Estimates for ideal, clean interfaces

Within ML-predicted r2SCAN+rVV10, PtCoO2(0001) (R-3m)/rubidium hexachloroplatinate (111) (Fm-3m) (remark: this method failed a lab check: work of separation) is found to have a W$_{sep}$ of 1.5 J m-2.
Within ML-predicted r2SCAN+rVV10, a Cu(111)/anatase-structured TiO$_{2}$(001) stack (remark: this method failed a lab check: a work of adhesion's change between two substrates) is found to have a W$_{sep}$ of 1.1 J m-2.
Within ML-predicted r2SCAN+rVV10, a Be(0001)/HfC(110) stack (remark: this method has passed no lab check, and failed one on pairs that react) is found to have a W$_{sep}$ of 3.9 J m-2.
a Nb(110)/rutile-structured SiO$_{2}$(110) stack was studied in ML-predicted r2SCAN+rVV10 (remark: this method failed a lab check: a work of adhesion's change between two substrates), where its W$_{sep}$ equals 1.8 J m-2.